Predictions of a model fitted to DFT for real and hypothetical materials

With ML-HSE06 + spin-orbit coupling, we obtain for In0.375Ga0.625As0.0625Sb0.9375/In0.25Al0.75As0.8125Sb0.1875 on GaSb(001) (remark: this method failed a lab check) a VBM of In0.375Ga0.625As0.0625Sb0.9375 relative to In0.25Al0.75As0.8125Sb0.1875 of 0.69 eV.
With ML-r2SCAN, we obtain for Ga3CrS6 (space group R3) a shear modulus G of 40.7 GPa.
Calculations on KRb3Tb4Sb16O48 (space group P21/c) with ML-r2SCAN yield a m_e* of 0.45 m0.
With ML-r²SCAN+U, we obtain for NiSc6WO12 (space group P-1) an effective hole mass of 15.2 m0.